In place of calculations or measurements, all entries below give a machine-learned model's estimate of what the named method would yield. Some random noise has been added.

For a defect pair in anatase TiO2 with one C atom in an interstitial position next to one Ge atom in place of a host Ti atom, the binding energy (drop in energy from two distant neutral defects to one neutral pair) at the ML-predicted HSE06 level of theory is about 0.3 eV.
Next is an interstitial N atom and the Mo interstitial on neighbouring sites in anatase TiO2, where ML-predicted HSE06 puts the neutral-pair binding energy (positive when the pair is more stable than its separate neutral parts) at about 3.7 eV.
The table lists the ML-predicted HSE06 neutral binding energy (referenced to the two isolated neutral defects, positive if pairing is favoured) for the Si-on-S substitution paired with an extra Fe atom on the monolayer at nearest-neighbour distance in monolayer MoS2 as 2.74 eV.
The ML-predicted HSE06 binding energy (cost of moving the two defects far apart, all species neutral) for a defect pair in SrTiO3 (I4/mcm) with an interstitial O atom next to Au at a site normally held by Sr is 0.5 eV.
Question: For a single P atom replacing Sb next to a single Cl interstitial in zinc-blende GaSb, what is the neutral binding energy (referenced to the two isolated neutral defects, positive if pairing is favoured) in ML-predicted HSE06? Answer: 0.2 eV.
In ML-predicted HSE06, the pair dissociation energy (energy needed to split the neutral pair into isolated neutral defects) associated with one Br atom in place of a host As atom and Pt at an interstitial site side by side in GaAs is about 0.82 eV.
